Estimates for ideal, clean interfaces

monoclinic TaSb$_2$(10-1) with a cubic Ir(110) overlayer
functional: surrogate r2SCAN+rVV10
work of separation: 3.39 J/m²

β-Li$_3$Sb(100) with a CaFe2O4-type SrY$_2$O$_4$(001) overlayer
functional: surrogate r2SCAN+rVV10
work of separation: 1.17 J/m²

matlockite-type BaHBr(001) with a hexagonal Tc(0001) overlayer
functional: surrogate r2SCAN+rVV10
remark: this method failed a lab check: work of separation
work of separation: 0.59 J/m²

Cmc21 Ag2GeS3(110) on Fm-3m CsF(100)
functional: surrogate r2SCAN+rVV10
work of separation: 0.26 J/m²

hexagonal HfB$_2$(0001) with a body-centered cubic Ta(110) overlayer
functional: surrogate r2SCAN+rVV10
work of separation: 7.12 J/m²

cubic Cu$_3$Au(100) with a tetragonal Ta$_2$Se(001) overlayer
functional: surrogate r2SCAN+rVV10
work of separation: 1.19 J/m²

trigonal Tm$_2$O$_2$S(0001) with a trigonal Ta$_2$C(0001) overlayer
functional: surrogate r2SCAN+rVV10
remark: this method failed a lab check: work of separation
work of separation: 2.75 J/m²

cubic Cs$_2$TeBr$_6$(111) with a trigonal ZrTe$_2$(0001) overlayer
functional: surrogate r2SCAN+rVV10
remark: this method failed a lab check: work of separation
work of separation: 0.24 J/m²